Machine-learning estimates, not calculations

cubic indium arsenide (111)A/rhombohedral GST124(0001) was studied in estimated r2SCAN+rVV10, where its work of separation equals 0.37 J/m².
rhombohedral trinickel diselenide (01$\bar{1}$2)/anti-bixbyite magnesium phosphide (110) was studied in estimated r2SCAN+rVV10 (remark: this method failed a lab check: work of separation), where its work of separation equals 1.28 J/m².
Within estimated r2SCAN+rVV10, tetragonal dizirconium silicide (001)/cubic LuPd(100) is found to have a work of separation of 3.58 J/m².
Within estimated r2SCAN+rVV10, tetragonal tungsten disilicide (001)/hexagonal zinc oxide (0001)B (remark: this method failed a lab check: work of separation) is found to have a work of separation of 2.51 J/m².
Within estimated r2SCAN+rVV10, Fm-3m Co(111) on P-3m1 PdTe2(0001) is found to have a work of separation of 2.03 J/m².
hexagonal scandium diboride (10$\bar{1}$1)/tetragonal Ta$_{2}$Se(001) was studied in estimated r2SCAN+rVV10, where its work of separation equals 0.89 J/m².
Within estimated r2SCAN+rVV10, the titanium monosilicide (110) (FeB type)–lead(001) interface (remark: this method has passed no lab check, and failed one on pairs that react) is found to have a work of separation of 1.18 J/m².
Within estimated r2SCAN+rVV10, ε-Cu$_{15}$Si$_{4}$(100)/tetragonal RuIn$_{3}$(001) (remark: this method failed a lab check: work of separation) is found to have a work of separation of 2.31 J/m².
Within estimated r2SCAN+rVV10, P63/mcm Sc5Si3(10-10) on Pm-3m YPd3(110) is found to have a work of separation of 3.91 J/m².
cubic ruthenium aluminide (110)/rutile ruthenium dioxide (110) was studied in estimated r2SCAN+rVV10, where its work of separation equals 3.13 J/m².
β-W(100)/pyrochlore bismuth ruthenate (100) was studied in estimated r2SCAN+rVV10, where its work of separation equals 5.11 J/m².
Within estimated r2SCAN+rVV10, fcc gold(110)/orthorhombic Cs$_{2}$P$_{3}$(001) (remark: this method failed a lab check: work of separation) is found to have a work of separation of 0.48 J/m².
Within estimated r2SCAN+rVV10, Fm-3m Co2MnSi(110) on Fm-3m Co2FeAl(110) is found to have a work of separation of 5.58 J/m².
Pm-3m PaIr3(100) on Pm-3n V3Ge(110) was studied in estimated r2SCAN+rVV10, where its work of separation equals 6.1 J/m².
orthorhombic zirconium digermanide (010)/cubic scandium monoselenide (100) was studied in estimated r2SCAN+rVV10, where its work of separation equals 2.69 J/m².
Within estimated r2SCAN+rVV10, rock-salt terbium arsenide (100)/hexagonal tungsten diselenide (0001) (remark: this method failed a lab check: work of separation) is found to have a work of separation of 0.37 J/m².
Pm-3m SrHg(100) on Pm-3n W(100) was studied in estimated r2SCAN+rVV10, where its work of separation equals 2.54 J/m².
Within estimated r2SCAN+rVV10, the calcium fluoride (110) (fluorite type)–cobalt aluminide (110) interface (remark: this method failed a lab check: a work of adhesion's change between two substrates) is found to have a work of separation of 0.58 J/m².
Within estimated r2SCAN+rVV10, cubic Ni$_{3}$Ge(110)/orthorhombic LiC(011) (remark: this method failed a lab check: work of separation) is found to have a work of separation of 2.48 J/m².
Within estimated r2SCAN+rVV10, I4/mmm In(101) on F-43m TiPtGe(100) (remark: this method failed a lab check: work of separation) is found to have a work of separation of 2.03 J/m².
hexagonal cadmium(0001)/tetragonal scandium phosphate (100) was studied in estimated r2SCAN+rVV10 (remark: this method failed a lab check: work of separation), where its work of separation equals 0.47 J/m².
rock-salt neodymium monosulfide (100)/cubic zinc sulfide (100) was studied in estimated r2SCAN+rVV10 (remark: this method failed a lab check: work of separation), where its work of separation equals 0.99 J/m².
the silica(101) (α-cristobalite structure)–niobium(110) interface was studied in estimated r2SCAN+rVV10 (remark: this method failed a lab check: a work of adhesion's change between two substrates), where its work of separation equals 0.7 J/m².
Within estimated r2SCAN+rVV10, Pm-3m TbMg(100) on Pmmn Ag3Sn(001) is found to have a work of separation of 2.46 J/m².